The (100) surface of CeNiSnH (space group Pnma) was studied in ML-r2SCAN, where its work function equals 3.4 eV.

Within ML-r2SCAN, LaSc2Se4 (space group #63) is found to have a bulk modulus of 73 GPa.

Within ML-r2SCAN, V3B2 on InAlAs2 (110) is found to have an interface energy of 1.6 J/m².

Within ML-r2SCAN+rVV10, ScAl3 (111) [Pm-3m] on a PtSi (101) [Pnma] substrate (remark: this method failed a lab check) is found to have a work of separation of 2.8 J/m².

Al (001) bonded to zircon-structured YVO4 (100) was studied in ML-r2SCAN+rVV10 (remark: this method failed a lab check), where its work of separation equals 0.8 J/m².

NiCu5Al2 (space group #55) was studied in ML-r2SCAN, where its plasma frequency equals 6.4 eV.

Within ML-r2SCAN, the ScTi2GeN2 (10-10) surface (space group #194) is found to have a surface energy of 1.5 J/m2.

Within ML-r2SCAN, TiPd2Ag3 (space group #129) is found to have a phonon-limited resistivity at 300 K of 16 μΩ cm.

Ra8ThMnCo6GeO26 (space group #149) was studied in ML-r2SCAN0, where its predicted band gap equals 3.7 eV.

Within ML-r2SCAN+rVV10 with HSE06 band edges, SrMg2Sb2 (10-11) [P-3m1] deposited on CsF (100) [Fm-3m] is found to have a valence offset (film less substrate) of 5.7 eV.

LaCu3Sc2O6 (space group P-1) was studied in ML-HSE06, where its predicted band gap equals 3.5 eV.

RhSi on 3C-SiC (110) was studied in ML-r2SCAN, where its interface energy equals 2.2 J/m².

Ca2HfMoS6 (space group #14) was studied in ML-r2SCAN+U (remark: without LO-TO splitting), where its highest zone-center phonon frequency equals 392 cm-1.

Within ML-r2SCAN, LaOs2 on SiGe (110) is found to have an interface energy of -0.9 J/m².

HfZrO4 (001) [P-1] [baddeleyite (001)] deposited on YScO3 (100) [Pnma] was studied in ML-r2SCAN+rVV10 with HSE06 band edges, where its valence offset (film less substrate) equals -0.1 eV.

amorphous titanium-selenium (13 at.% Ti and 87 at.% Se) was studied in ML-r2SCAN with HSE06's shift (remark: a learned potential made the glass; this method failed a lab check), where its predicted Tauc gap equals 1.4 eV.